Estimates for ideal, clean interfaces

ML-predicted r²SCAN+rVV10 run on MnO2(100) covered by cubic GeTe(110) finished: work of separation per unit area = 1.06 J m-2
ML-predicted r²SCAN+rVV10 run on YPtSb(110) covered by LaRu2(111) (remark: this method failed a lab check: work of separation) finished: work of separation per unit area = 2.12 J m-2
ML-predicted r²SCAN+rVV10 run on Li(110) deposited on Y-ended aluminium diboride-structured YB2(11−21) (remark: this method has passed no lab check, and failed one on pairs that react) finished: interface separation energy = 1.35 J m-2
ML-predicted r²SCAN+rVV10 run on CsS(101) covered by CuGaS2(110) finished: work of separation per unit area = 0.34 J m-2
ML-predicted r²SCAN+rVV10 run on Hf(0001) on Al-ended AlB2(0001) (aluminium diboride structure) (remark: this method has passed no lab check, and failed one on pairs that react) finished: interface separation energy = 3.78 J m-2
ML-predicted r²SCAN+rVV10 run on ZnSb2O6(100) covered by PbTi3O7(001) finished: work of separation per unit area = 0.76 J m-2
ML-predicted r²SCAN+rVV10 run on Ni3Si(100) covered by TiSi(210) finished: work of separation per unit area = 4.72 J m-2
ML-predicted r²SCAN+rVV10 run on Na4OI2(001) covered by V(100) (remark: this method failed a lab check: work of separation) finished: work of separation per unit area = 0.38 J m-2
ML-predicted r²SCAN+rVV10 run on NdRhO3(011) covered by Pt(111) (remark: this method failed a lab check: work of separation) finished: work of separation per unit area = 2.38 J m-2
ML-predicted r²SCAN+rVV10 run on Gd2BiO2(001) covered by Sc5Ge3(10-10) finished: work of separation per unit area = 2.33 J m-2
ML-predicted r²SCAN+rVV10 run on Fm-3m Co(100) on Pm-3m ZrRu(111) finished: work of separation per unit area = 4.06 J m-2
ML-predicted r²SCAN+rVV10 run on Ti2AlN(0001) covered by Cr3C(011) finished: work of separation per unit area = 5.45 J m-2
ML-predicted r²SCAN+rVV10 run on PdGa(100) covered by CoSi2(110) finished: work of separation per unit area = 2.48 J m-2
ML-predicted r²SCAN+rVV10 run on Mg2Sn(111) covered by BeTe(111)A finished: work of separation per unit area = 0.78 J m-2
ML-predicted r²SCAN+rVV10 run on GaSb(100) covered by HoHg(111) (remark: this method failed a lab check: work of separation) finished: work of separation per unit area = 2.39 J m-2
ML-predicted r²SCAN+rVV10 run on I4/m Hf5Te4(110) on C2/m TaSb2(20-1) finished: work of separation per unit area = 1.58 J m-2
ML-predicted r²SCAN+rVV10 run on Fm-3m ZrC(100) on I41/a CaZnF4(001) (remark: this method failed a lab check: work of separation) finished: work of separation per unit area = 1.3 J m-2
ML-predicted r²SCAN+rVV10 run on Y(0001) on B-ended ScB2(11−21) (aluminium diboride structure) (remark: this method has passed no lab check, and failed one on pairs that react) finished: interface separation energy = 3.85 J m-2
ML-predicted r²SCAN+rVV10 run on ZnAl2Se4(100) covered by Cu2HgGeS4(001) finished: work of separation per unit area = 0.28 J m-2
ML-predicted r²SCAN+rVV10 run on Pnma Cs2S(101) on Pmc21 InGaN2(010) [wurtzite (10-10)] finished: work of separation per unit area = 0.82 J m-2
ML-predicted r²SCAN+rVV10 run on GaF3(01-12) covered by YH2(110) (remark: this method failed a lab check: work of separation) finished: work of separation per unit area = 2.8 J m-2
ML-predicted r²SCAN+rVV10 run on SrIn2P2(0001) covered by ZrGe(010) (remark: this method failed a lab check: work of separation) finished: work of separation per unit area = 1.94 J m-2
ML-predicted r²SCAN+rVV10 run on C2/m NbAs2(10-1) on P-3m1 TiS2(0001) (remark: this method failed a lab check: work of separation) finished: work of separation per unit area = 0.47 J m-2
ML-predicted r²SCAN+rVV10 run on Ta5N6(0001) covered by FeSn(0001) finished: work of separation per unit area = 2.74 J m-2
ML-predicted r²SCAN+rVV10 run on SrGeTeO6(11-20) covered by FeB(001) (remark: this method failed a lab check: work of separation) finished: work of separation per unit area = 2.93 J m-2
ML-predicted r²SCAN+rVV10 run on RbTmO2(0001) covered by Al(111) (remark: this method failed a lab check: work of separation) finished: work of separation per unit area = 0.33 J m-2
ML-predicted r²SCAN+rVV10 run on Ba2NF(0001) covered by AlTi4N3(0001) (remark: this method failed a lab check: work of separation) finished: work of separation per unit area = 1.46 J m-2
ML-predicted r²SCAN+rVV10 run on C2/m CuAl(001) on F-43m GaSb(100) (remark: this method failed a lab check: work of separation) finished: work of separation per unit area = 1.7 J m-2
ML-predicted r²SCAN+rVV10 run on I4/mcm Mo5Si3(100) on Cmcm MgTi2O5(001) (remark: this method failed a lab check: work of separation) finished: work of separation per unit area = 1.76 J m-2
ML-predicted r²SCAN+rVV10 run on Imm2 Cu2SnTe3(010) on P63/mmc Ti(10-10) finished: work of separation per unit area = 2.76 J m-2
ML-predicted r²SCAN+rVV10 run on Pmmn CuTe(001) on P4/mmm NbIr(110) finished: work of separation per unit area = 1.94 J m-2
ML-predicted r²SCAN+rVV10 run on Cu2ZnGeTe4(001) covered by ZnGa2O4(100) finished: work of separation per unit area = 0.89 J m-2